# Learned estimates of DFT results for possibly hypothetical materials (not simulated directly)

With ML-r2SCAN meta-GGA, we obtain for BaMnSi2S6 (space group C2/c) (at 300 K) a median lifetime of the phonons responsible for heat conduction of 6.9 ps.
With ML-r2SCAN+rVV10, we obtain for orthorhombic Al1 Mg3 Sb3 (space group Cmce) (temperature: 300 K) a median lifetime of the phonons responsible for heat conduction of 10.5 ps.